Output of a DFT surrogate for possibly hypothetical materials:

ML-HSE06 + spin-orbit coupling run on InxGa1−xAs (x = 0.5625)–Ge heterointerface, (001) orientation, at the in-plane lattice constant of Si0.375Ge0.625 (remark: this method failed a lab check) finished: hole barrier from the first layer into the second = -0.34 eV
ML-HSE06 + spin-orbit coupling run on In0.125Ga0.875Sb/In0.6875Al0.3125Sb on In0.875Al0.125As(001) (remark: this method failed a lab check) finished: hole barrier from the first layer into the second = -0.03 eV
ML-HSE06 + spin-orbit coupling run on In0.8125Ga0.1875As0.4375Sb0.5625–AlxGa1−xSb (x = 0.4375) heterointerface, (001) orientation, at the in-plane lattice constant of GaAs0.8125Sb0.1875 (remark: this method failed a lab check) finished: hole barrier from the first layer into the second = 0.04 eV
ML-HSE06 + spin-orbit coupling run on GaSb–MgS heterointerface, (001) orientation, at the in-plane lattice constant of InAs (remark: this method failed a lab check) finished: hole barrier from the first layer into the second = 2.47 eV
ML-HSE06 + spin-orbit coupling run on InxAl1−xP (x = 0.25)–InxGa1−xP (x = 0.8125) heterointerface, (001) orientation, at the in-plane lattice constant of GaAs (remark: this method failed a lab check) finished: hole barrier from the first layer into the second = -0.44 eV
ML-HSE06 + spin-orbit coupling run on InAs1−xPx (x = 0.5)–In0.8125Al0.1875As0.75Sb0.25 heterointerface, (001) orientation, at the in-plane lattice constant of GaAs (remark: this method failed a lab check) finished: hole barrier from the first layer into the second = -0.51 eV
ML-HSE06 + spin-orbit coupling run on InxAl1−xSb (x = 0.1875)–In0.6875Al0.25Ga0.0625As0.9375P0.0625 heterointerface, (001) orientation, at the in-plane lattice constant of AlAs0.625P0.375 (remark: this method failed a lab check) finished: hole barrier from the first layer into the second = 0.81 eV
ML-HSE06 + spin-orbit coupling run on GaSb–In0.625Al0.375As0.8125Sb0.1875 heterointerface, (001) orientation, at the in-plane lattice constant of GaSb (remark: this method failed a lab check) finished: hole barrier from the first layer into the second = 0.53 eV
ML-HSE06 + spin-orbit coupling run on CdSe1−xTex (x = 0.25)–AlSb heterointerface, (001) orientation, at the in-plane lattice constant of MgS0.125Te0.875 (remark: this method failed a lab check) finished: hole barrier from the first layer into the second = -0.82 eV
ML-HSE06 + spin-orbit coupling run on GaAs–In0.1875Al0.8125As0.5625Sb0.4375 heterointerface, (001) orientation, at the in-plane lattice constant of InP (remark: this method failed a lab check) finished: hole barrier from the first layer into the second = 0.13 eV
ML-HSE06 + spin-orbit coupling run on In0.5625Al0.4375As0.9375P0.0625–CdS1−xSex (x = 0.25) heterointerface, (001) orientation, at the in-plane lattice constant of GaAs (remark: this method failed a lab check) finished: hole barrier from the first layer into the second = 1.05 eV
ML-HSE06 + spin-orbit coupling run on Si0.0625Ge0.9375/Al0.9375Ga0.0625P on Zn0.4375Mg0.5625S0.6875Te0.3125(110) (remark: this method failed a lab check) finished: hole barrier from the first layer into the second = 1.46 eV